{"compound": "amorphous Mo38B33Co23P6 alloy", "method": "ML-r²SCAN", "remark": "a learned potential made the glass", "formation energy [eV/atom]": -0.11}
{"compound": "amorphous 52.7Ta2O5-41.2HfO2-6.1SiO2 (mol%)", "method": "ML-r²SCAN+rVV10", "remark": "a learned potential made the glass", "formation energy [eV/atom]": -3.20}
{"compound": "amorphous 68.4MgO-31.6La2O3 (mol%)", "method": "ML-r²SCAN+rVV10", "remark": "a learned potential made the glass", "formation energy [eV/atom]": -3.25}
{"compound": "amorphous Si76Sc24 oxide", "method": "ML-r²SCAN+rVV10", "remark": "a learned potential made the glass", "formation energy [eV/atom]": -3.12}
{"compound": "a-Si13S87", "method": "ML-r²SCAN+rVV10", "remark": "a learned potential made the glass", "formation energy [eV/atom]": -0.19}
{"compound": "amorphous 64ZnO-36HfO2 (mol%)", "method": "ML-r²SCAN+rVV10", "remark": "a learned potential made the glass", "formation energy [eV/atom]": -2.51}
{"compound": "amorphous Ta15Se41Ba44", "method": "ML-r²SCAN+rVV10", "remark": "a learned potential made the glass", "formation energy [eV/atom]": -1.36}
{"compound": "amorphous 75.4In2O3-14SnO2-10.5SiO2 (mol%)", "method": "ML-r²SCAN+rVV10", "remark": "a learned potential made the glass", "formation energy [eV/atom]": -1.86}
{"compound": "amorphous Sn50Zn35In15 oxide", "method": "ML-r²SCAN+rVV10", "remark": "a learned potential made the glass", "formation energy [eV/atom]": -1.71}
{"compound": "a-Ga50Zr14Mg30Te6", "method": "ML-r²SCAN+rVV10", "remark": "a learned potential made the glass", "formation energy [eV/atom]": -0.20}
{"compound": "a-Ge24Sb18B10Se48", "method": "ML-r²SCAN+rVV10", "remark": "a learned potential made the glass", "formation energy [eV/atom]": -0.15}
{"compound": "amorphous 50.4B2O3-23.5Al2O3-15.7SiO2-10.4ZnO (mol%)", "method": "ML-r²SCAN+rVV10", "remark": "a learned potential made the glass", "formation energy [eV/atom]": -2.69}
{"compound": "amorphous Ga25S43Se32", "method": "ML-r²SCAN+rVV10", "remark": "a learned potential made the glass", "formation energy [eV/atom]": -0.33}
{"compound": "amorphous Fe52Co31B11Ta6", "method": "ML-r²SCAN", "remark": "a learned potential made the glass", "formation energy [eV/atom]": 0.05}
{"compound": "amorphous W78Fe11Ni6Ta5 alloy", "method": "ML-r²SCAN", "remark": "a learned potential made the glass", "formation energy [eV/atom]": 0.36}
{"compound": "amorphous Mo64Ta12Si24", "method": "ML-r²SCAN", "remark": "a learned potential made the glass", "formation energy [eV/atom]": -0.03}
{"compound": "amorphous 82.2HfO2-7.2Ta2O5-3.9La2O3-6.7ZrO2 (mol%)", "method": "ML-r²SCAN+rVV10", "remark": "a learned potential made the glass", "formation energy [eV/atom]": -3.65}
{"compound": "amorphous Zr4Te83Se13", "method": "ML-r²SCAN+rVV10", "remark": "a learned potential made the glass", "formation energy [eV/atom]": 0.04}
{"compound": "amorphous N41Si24H35 at 2.031 g/cm³", "method": "ML-r²SCAN+rVV10", "remark": "a learned potential made the glass", "formation energy [eV/atom]": -0.74}
{"compound": "amorphous Co54B30Zr16", "method": "ML-r²SCAN", "remark": "a learned potential made the glass", "formation energy [eV/atom]": -0.19}
{"compound": "amorphous La31Ta28Ti28Ba13 oxide", "method": "ML-r²SCAN+rVV10", "remark": "a learned potential made the glass", "formation energy [eV/atom]": -3.43}
{"compound": "amorphous 60.4ZnO-21.3MgO-10.1Al2O3-8.3Ga2O3 (mol%)", "method": "ML-r²SCAN+rVV10", "remark": "a learned potential made the glass", "formation energy [eV/atom]": -2.16}
{"compound": "a-Ga15Sb26Te25Ag34", "method": "ML-r²SCAN+rVV10", "remark": "a learned potential made the glass", "formation energy [eV/atom]": 0.04}
{"compound": "amorphous 37Ga2O3-52.1ZnO-11SnO2 (mol%)", "method": "ML-r²SCAN+rVV10", "remark": "a learned potential made the glass", "formation energy [eV/atom]": -1.84}